Estimates for ideal, clean interfaces

{"formula": "I4/mcm TiSb2(110) on P63/mmc Ru2B3(10-12)", "xc": "ML-predicted r²SCAN+rVV10", "ideal work of separation [J m⁻²]": 3}
{"formula": "Pm-3m HfRu(100) on Fm-3m TbTe(100)", "xc": "ML-predicted r²SCAN+rVV10", "ideal work of separation [J m⁻²]": 2.4}
{"formula": "P63/mmc ZrNi3(10-10) on Pnma Cr3C(001)", "xc": "ML-predicted r²SCAN+rVV10", "ideal work of separation [J m⁻²]": 4.9}
{"formula": "film of zinc(0001) on CuAl2-type dimolybdenum boride (101)", "xc": "ML-predicted r²SCAN+rVV10", "remark": "this method has passed no lab check, and failed one on pairs that react", "ideal work of separation [J m⁻²]": 3.1}
{"formula": "Fm-3m Pd(111) on Fm-3m InTe(100)", "xc": "ML-predicted r²SCAN+rVV10", "ideal work of separation [J m⁻²]": 2.1}
{"formula": "film of hexagonal technetium(0001) on tetragonal potassium tetrachloropalladate(II) (100)", "xc": "ML-predicted r²SCAN+rVV10", "remark": "this method failed a lab check: work of separation", "ideal work of separation [J m⁻²]": 0.8}
{"formula": "film of monoclinic copper germanium sulfide (010) on cubic bismuth stannate (110)", "xc": "ML-predicted r²SCAN+rVV10", "ideal work of separation [J m⁻²]": 0.8}
{"formula": "R-3m B6P(10-11) on Cmc21 Si2N2O(110)", "xc": "ML-predicted r²SCAN+rVV10", "ideal work of separation [J m⁻²]": 2.1}
{"formula": "film of trigonal titanium ditelluride (0001) on rhombohedral gallium oxide (0001)", "xc": "ML-predicted r²SCAN+rVV10", "remark": "this method failed a lab check: work of separation", "ideal work of separation [J m⁻²]": 0.4}
{"formula": "film of cubic nickel monoaluminide (110) on β-Mn-type Mo3Al2C(110)", "xc": "ML-predicted r²SCAN+rVV10", "ideal work of separation [J m⁻²]": 3.4}
{"formula": "film of WC-type zirconium monotelluride (10-10) on cubic potassium zinc fluoride (110)", "xc": "ML-predicted r²SCAN+rVV10", "remark": "this method failed a lab check: work of separation", "ideal work of separation [J m⁻²]": 0.6}
{"formula": "P63/mmc Ru(10-11) on Immm CsS(010)", "xc": "ML-predicted r²SCAN+rVV10", "remark": "this method failed a lab check: work of separation", "ideal work of separation [J m⁻²]": 1.6}
{"formula": "Fm-3m TaN(100) on Immm K2PtS2(001)", "xc": "ML-predicted r²SCAN+rVV10", "remark": "this method failed a lab check: work of separation", "ideal work of separation [J m⁻²]": 0.5}
{"formula": "film of tetragonal copper dialuminide (211) on cubic gallium antimonide (110)", "xc": "ML-predicted r²SCAN+rVV10", "remark": "this method failed a lab check: work of separation", "ideal work of separation [J m⁻²]": 1.2}
{"formula": "film of NiAs-type rhodium monotelluride (10-10) on orthorhombic silver sulfate (011)", "xc": "ML-predicted r²SCAN+rVV10", "remark": "this method failed a lab check: work of separation", "ideal work of separation [J m⁻²]": 0.7}
{"formula": "film of L12 ThRh3(110) on fcc aluminum(111)", "xc": "ML-predicted r²SCAN+rVV10", "ideal work of separation [J m⁻²]": 4.7}